Output of a DFT surrogate for real and hypothetical materials.

compound	symmetry	system	functional	remark	result
PtGa(211) slab	No. 221	-	ML-r2SCAN+rVV10	-	E$_{vac}$ − E$_F$ 4.82 eV
non-crystalline Si$_{29.1}$Al$_{11.3}$O$_{28}$N$_{31.5}$	-	-	ML-r2SCAN	a learned potential made the glass	ε$_s$ 7.5
CsPaSc$_2$As$_2$S$_2$(0001) slab	No. 166	-	ML-r2SCAN	-	E$_{vac}$ − E$_F$ 1.72 eV
KSrRh3PtBi4	Pm	(101) surface	ML-r2SCAN+rVV10	-	γ$_{surf}$ 0.78 J/m^2
amorphous Ta71Ga29 oxide	-	-	ML-r2SCAN+rVV10	a learned potential made the glass	density (d) 6.90 g/cc
CaFe$_4$Si$_2$	No. 194	-	ML-r2SCAN	-	heat of formation -0.23 eV atom⁻¹
Zn(0001) on LaOCl(001) (matlockite structure)	-	-	ML-r2SCAN+rVV10 with HSE06 band edges	-	φ$_{Bn}$ 1.71 eV
Mg$_5$Sb$_8$	No. 12	-	ML-HSE06	-	predicted band gap 0.20 eV
Sr$_2$Cd$_2$Br$_3$Cl$_3$O	No. 2	-	ML-r2SCAN	without LO-TO splitting	top zone-centre optical mode 518 1/cm
MgGa$_2$N$_2$	No. 58	-	ML-r2SCAN	-	shear modulus μ 96 GPa
AlSi4Sn	P3m1	(10-14) surface	ML-r2SCAN	-	γ$_{surf}$ 1.09 J/m^2
(Cs,Pb)O$_x$-inserted amorphous SiO$_2$/HfO$_2$ (inserted cations: 75% Cs, 25% Pb)	-	-	ML-r2SCAN	a learned potential made the glass; this method failed a lab check; the HfO2 is largely crystalline	ΔV$_{th}$ -1.960 V
LaScTi$_{10}$Ga$_6$Ge$_6$	No. 187	-	ML-r2SCAN	-	predicted band gap 0.00 eV
Ba$_2$MnZr$_2$O$_8$(100) slab	No. 12	-	an ML model of the study of adsorption in HSE06 (starting from r2SCAN's structures)	-	sulfur adsorption energy calculated with the HSE06 hybrid functional 0.45 eV
Al3Sc(111) on Y2SiO5(−111) (X2 oxyorthosilicate structure)	-	-	ML-r2SCAN+rVV10	this method failed a lab check	interfacial cleavage energy 1.12 J/m^2
MgHf$_3$S$_6$(100) slab	No. 12	-	ML-r2SCAN+rVV10	-	γ$_{surf}$ 0.65 J/m^2
non-crystalline ITZO (Zn:In:Sn = 70:23:7)	-	-	ML-r2SCAN	a learned potential made the glass	ε$_s$ 13.9
Y in Ir at 600 K	-	-	ML-r2SCAN	-	Gibbs free energy of grain boundary segregation -1.48 eV
Ag$_2$BaS$_2$	No. 71	S$_{\mathrm{i}}$ defect	ML-HSE06	further charges may be stable	acceptor ionization energy (0/-1) 1.44 eV
NbFe$_4$Sn$_6$	No. 121	-	ML-r2SCAN	-	unscreened plasma frequency 1.67 eV
V (110) in contact with W-ended WC (0001)	-	-	ML-r2SCAN+rVV10	this method failed a lab check	interfacial cleavage energy 5.65 J/m^2
HfMg$_2$Zn$_2$ReO$_8$	No. 194	-	ML-PBEsol+U	-	clamped-ion dielectric permittivity ε(∞) 4.64
ordered Cd$_{0.5}$Zn$_{0.5}$S	No. 115	-	ML-HSE06	-	predicted band gap 2.57 eV
PrAl₂N₃	Cmc2₁	-	ML-r2SCAN	-	α$_V$/3 at 300 K 5.0 ppm/°C
Zn$_2$SbBr	No. 122	-	ML-HSE06+D3	-	heat of formation -0.32 eV atom⁻¹
non-crystalline Ti$_{19.2}$Ga$_{18.5}$O$_{54.9}$N$_{7.5}$	-	-	ML-r2SCAN	a learned potential made the glass	ε$_s$ 20.2
ZrVNi$_4$(100) slab	No. 216	-	ML-r2SCAN	-	E$_{vac}$ − E$_F$ 4.37 eV
Mg$_2$Si (111)/hexagonal La (0001) interface	-	-	ML-r2SCAN+rVV10	this method failed a lab check	work of separation (WoS) 1.48 J/m^2
K$_3$BN$_2$	No. 137	-	ML-r2SCAN	-	predicted band gap 1.96 eV
FeSc$_7$F$_{12}$	No. 148	-	ML-r2SCAN	-	effective mass of holes 5.7 mₑ
non-crystalline Ta-B-Hf-O (cation ratio Ta:B:Hf = 46:46:8)	-	-	ML-r2SCAN+rVV10	a learned potential made the glass	Young modulus 71 GPa
non-crystalline gallium-silicon-sulfur (7 at.% Ga, 17 at.% Si and 76 at.% S)	-	-	ML-r2SCAN+D3	a learned potential made the glass	predicted band gap (tail states excluded) 2.35 eV